ML estimates for known or invented materials (not calculations):

When Ca7ZnFe3Ag3S3O11 (space group P4/nmm, no. 129) is calculated with ML-r²SCAN shifted to the HSE06 gap, the direct absorption onset at α = 1 μm⁻¹ is 2.57 eV.
We ran ML-r²SCAN+rVV10 shifted to the HSE06 gap on K2LiAs (potassium lithium arsenide) (space group Cmcm, no. 63) and found that its direct absorption onset at α = 1 μm⁻¹ is 1.74 eV.
We ran ML-r²SCAN+rVV10 shifted to the HSE06 gap on HgInLaTe3S (space group P1, no. 1) and found that its direct absorption onset at α = 1 μm⁻¹ is 1.71 eV.
We ran ML-r²SCAN+U+rVV10 shifted to the HSE06 gap on Rb3NaMn2Br8 (space group P-3m1) and found that its direct absorption onset at α = 1 μm⁻¹ is 4.91 eV.
When Rb6Ti5Tl2O14 (space group P-42m) is calculated with ML-r²SCAN shifted to the HSE06 gap, the direct absorption onset at α = 1 μm⁻¹ is 4.48 eV.
We ran ML-r²SCAN shifted to the HSE06 gap on Ba3Se2O9 (space group P63/mmc, no. 194) and found that its direct absorption onset at α = 1 μm⁻¹ is 4.89 eV.
When C9H20Cl2N2O5Pt (space group P-1, no. 2) is calculated with ML-r²SCAN+rVV10 shifted to the HSE06 gap, the direct absorption onset at α = 1 μm⁻¹ is 4.36 eV.
When CrTi3Ho2(PO4)6 (space group P1, no. 1) is calculated with ML-r²SCAN+U shifted to the HSE06 gap, the direct absorption onset at α = 1 μm⁻¹ is 1.75 eV.
We ran ML-r²SCAN shifted to the HSE06 gap on BAlO3 (space group Cmcm, no. 63) and found that its direct absorption onset at α = 1 μm⁻¹ is 8.18 eV.
When C24H22ScN4O4 (space group Cmc21, no. 36) is calculated with ML-r²SCAN+rVV10 shifted to the HSE06 gap, the direct absorption onset at α = 1 μm⁻¹ is 2.88 eV.
We ran ML-r²SCAN+U shifted to the HSE06 gap on CaAl2HfO6 (calcium aluminum hafnium oxide) (space group R3, no. 146) and found that its direct absorption onset at α = 1 μm⁻¹ is 6.96 eV.
When Tm12Br21N4Cl3 (space group I4mm, no. 107) is calculated with ML-r²SCAN shifted to the HSE06 gap, the direct absorption onset at α = 1 μm⁻¹ is 4.55 eV.